Approximate values: calculated results with some random noise added.

In the case of a N–Ti defect pair (N$_{O}$–Ti$_{Hf}$) in Hf1 O4 Si1 (I4$_{1}$/amd), the (0/−) thermodynamic transition level above the valence band edge from approximate hybrid DFT (HSE06) is about 2.27 eV.
For As in place of N at the interface of Al0.25Ga0.75N on GaN(0001) (2.85×10¹⁴ per cm²), the E$_{seg}$ (relative to bulk Al$_{0.25}$Ga$_{0.75}$N) expected from approximate DFT (r2SCAN) is about -0.45 eV.
Question: For copper tantalum telluride (110) deposited on SrP(10$\bar{1}$0), what is the ΔE$_{v}$ (Cu$_{3}$TaTe$_{4}$ relative to SrP) in approximate r²SCAN+rVV10 with HSE06 band edges? Answer: -1.07 eV.
The entry for interstitial Ti (Ti$_{i}$) diffusion in ordered crystalline InGaZnO$_{4}$ (P2/m, q = +4) (remark: In r2SCAN a form with the displaced host atom further from the guest, or the host further rearranged, lies up to 0.9 eV below the lowest compact form) records the approximate DFT (r2SCAN) migration energy barrier along the [0 1 0] direction as 1.34 eV.
If you need the (2+/+) thermodynamic transition level above the valence band edge for a N–Sr defect pair (N$_{O}$–Sr$_{Hf}$) in Hf1 O4 Zr1 (Pc, compositionally ordered alloy), approximate hybrid DFT (HSE06) gives 1.6 eV.
For a N–vacancy defect pair (N$_{O}$–v$_{O}$) in monoclinic ZrO$_{2}$ (P2$_{1}$/c) (remark: at or just beyond a band edge in HSE06), approximate hybrid DFT (HSE06) gives the (−/2−) thermodynamic transition level below the conduction band edge as about -0.5 eV.
Applied to the Cl–vacancy pair moving on the O sublattice in β-Ga$_{2}$O$_{3}$ (C2/m, q = +3) (remark: The guest and the vacancy have formal charges of one sign, so they may repel, and be kept together only by the definition), approximate DFT (r2SCAN) gives the upper-bound migration energy E$_{m}$ parallel to the (1 0 0) plane as 2.58 eV.
For the ΔE$_{c}$ (ZnGa$_{2}$S$_{4}$ relative to WO$_{3}$) of zinc thiogallate (100) deposited on tungsten trioxide (001), approximate r²SCAN+rVV10 with HSE06 band edges yields 0.9 eV.
This section concerns the Cu–vacancy pair moving on the Rh sublattice in fcc Rh (Fm$\bar{3}$m), whose diffusivity activation energy E$_{A}$ in approximate DFT (r2SCAN) is 3.63 eV.
[approximate r²SCAN+rVV10] The W$_{sep}$ for I4/mmm Bi2O2Se(112) on P63/mmc InGaO3(0001) is 1.28 J m-2.
The approximate r²SCAN (VASP, relaxed) functional places the segregation energy ΔE$_{seg}$ vs. bulk for Ga for Si in the film (site 5, with 6 Ti and 2 Si as neighbours) at a contact of amorphous Ti0.50Si0.50 on Si, sample 6 at -0.34 eV.
For PtS2 on Mo0.75W0.25Se2 (remark: this method failed a lab check: barrier for holes), the ΔE$_{v}$ (Mo$_{0.75}$W$_{0.25}$Se$_{2}$ relative to PtS$_{2}$) at the approximate r²SCAN+rVV10 with HSE06 band edges level of theory is about 1.1 eV.
Note that the approximate r²SCAN+rVV10 with HSE06 band edges ΔE$_{c}$ (MoTeS relative to phosphorene) for MoTeS on phosphorene is -0.6 eV.
Our approximate PBE0 estimate of the (+/−) thermodynamic transition level above the valence band edge for interstitial H in quartz-type GeO$_{2}$ (remark: the host may rearrange around H_i(-1)) is about 4.94 eV.
Property: binding energy E$_{b}$ (neutral defects, energy cost of separating the pair); system: an Al–vacancy defect pair (Al$_{Zr}$–v$_{O}$) in monoclinic ZrO$_{2}$ (P2$_{1}$/c); approximate hybrid DFT (HSE06) value: 3.5 eV.
Approximate hybrid DFT (HSE06) | a P–H defect pair (P$_{C}$–H$_{i}$) in cubic diamond (C) | binding energy E$_{b}$ (neutral defects, energy cost of separating the pair) | 2.88 eV
For a C–S defect pair (C$_{O}$–S$_{O}$) in quartz (SiO$_{2}$) (P3$_{2}$21), the approximate DFT (r2SCAN) binding energy E$_{b}$ (C$_{O}^{0}$ + S$_{O}^{0}$ ⇌ (C$_{O}$-S$_{O}$)$^{0}$, energy cost of separating the pair) is about 0.3 eV.
